ordered Hg0.75Zn0.25Se(311) slab in P-43m, No. 215 by an ML model of the study of adsorption in HSE06+D4 (starting from r2SCAN's structures) → energy of adsorption of NH3 from the D4-corrected HSE06 hybrid functional -0.78 eV
Pt3Pb on ZnTe(001) by ML-r2SCAN with HSE06 band edges (remark: this method failed a lab check) → φ_Bn 1.26 eV
K3Na6Sc3P2O15 in P-1 by ML-DFT (r2SCAN) → effective mass (holes) 7.8 m0
Ni3As4PdRuPt4 in I4/mmm by ML-DFT (r2SCAN) → room-temperature resistivity 19.5 uOhm cm
Sc5Si3/InGaAs2(001) interface by ML-r2SCAN with HSE06 band edges (remark: this method failed a lab check) → φ_Bn -0.24 eV
amorphous Zr–Lu–O–N (25.6 at.% Zr, 13.8 at.% Lu, 38.2 at.% O and 22.4 at.% N) by ML-DFT (r2SCAN) (remark: a learned potential made the glass) → total dielectric constant (electronic + ionic) 24.3
Mg2 Rb3 S6 U1(201) slab in C2/m, No. 12, from the bulk band edges by ML-hybrid DFT (HSE06) → IP 4.65 eV
Na16Hg5Te8 in P4/mmm, (100) surface by ML-DFT (r2SCAN) → surface energy γ 0.27 J/m^2
amorphous Ga36S64 by ML-r2SCAN with HSE06's shift (remark: a learned potential made the glass; this method failed a lab check) → estimated optical band gap (Tauc) 2.55 eV
Al14 Sr13 in C2/m, No. 12, pair of Al_Sr and Sr_Al antisite defects, charge: 0 by ML-DFT (r2SCAN) → close anti-site pair energy 1.71 eV
rutile-type SnO2(100)/Ru(0001) interface by ML-r2SCAN+rVV10 with HSE06 band edges → φ_Bn 0.06 eV
C6H7BrO3 in P2_12_12_1, No. 19 by ML-r2SCAN+rVV10 → effective mass (holes) 7.6 m0
Ir3 Sr5 Y1(201) slab in Cm, No. 8 by ML-DFT (r2SCAN) → surface energy γ 0.49 J/m^2
Pd1 Se2 Ti1 in P2_1/c, No. 14 by ML-r2SCAN+rVV10 → ħω_p 0.27 eV
TiAl(101) on ZrC(110) (rock salt structure) by ML-r2SCAN+rVV10 (remark: this method failed a lab check) → W_sep 4.28 J/m^2
Be3 Ni1(0001) slab in P6_3/mmc, No. 194 by ML-DFT (r2SCAN) → surface energy γ 2.05 J/m^2
Ni3 Pt1 Si4(001) slab in Pmm2, No. 25 by ML-RPBE → WF 4.53 eV
amorphous Ti13.2Ba13.2Si11.3O62.3 by ML-r2SCAN with HSE06's shift (remark: a learned potential made the glass; this method failed a lab check) → estimated optical band gap (Tauc) 4.60 eV
Cl6 Fr1 I1 in R-3m, No. 166 by ML-r2SCAN+rVV10 → shear modulus 6.8 GPa
Ag1 Gd1 O6 Ti2(010) slab in Pmn2_1, No. 31 by ML-DFT (r2SCAN) → IP 6.24 eV
Mg3 O14 P2 Pb3 Te1 in P321, No. 150 by ML-DFT (r2SCAN) → optical dielectric constant 3.44
Fe3Tc/Al2O3 by ML-DFT (r2SCAN) (remark: a learned potential made the glass; this method failed a lab check) → effective work function 4.36 eV
Br6 Cl12 Na3 Nb1 Ta2 in P-1, No. 2 by ML-r2SCAN+rVV10 → CBM effective mass 4.9 m0
AlAs0.5625Sb0.4375/In0.6875Al0.125Ga0.1875As on AlAs0.125Sb0.875(001) by ML-HSE06+SOC (remark: this method failed a lab check) → barrier height for electrons going from AlAs0.5625Sb0.4375 to In0.6875Al0.125Ga0.1875As -0.83 eV
Ru5Si3(100) (Pbam)/LaGaO3(110) (Pnma) interface by ML-r2SCAN+rVV10 with HSE06 band edges (remark: this method failed a lab check) → φ_Bn 2.18 eV
PdW18S35 in P3m1, (11-20) surface by ML-DFT (r2SCAN) → surface energy γ 1.76 J/m^2
BaO-terminated cubic perovskite-type BaZrO3(001)/Pd(001) interface by ML-r2SCAN+rVV10 with HSE06 band edges → φ_Bn 2.26 eV
1L-Bi2Te3 supported on NbN(100) by ML-r2SCAN+rVV10 → unrelaxed work of adhesion 1.02 J/m^2
Fr1 Na3 O6 Te2 in P-3, No. 147 by ML-DFT (r2SCAN) → ΔE_f -1.59 eV atom⁻¹
Au1 Dy1 Pb1 in F-43m, No. 216 by ML-hybrid DFT (HSE06) (remark: 4f levels left out) → estimated band gap E_g 0.00 eV
amorphous Si23.4Ge7.1B3.4O66.1 by ML-DFT (r2SCAN) (remark: a learned potential made the glass) → total dielectric constant (electronic + ionic) 4.08
Ag1 Bi1 O1 S1 in P2_1, No. 4 by ML-DFT (r2SCAN) → CBM effective mass 0.51 m0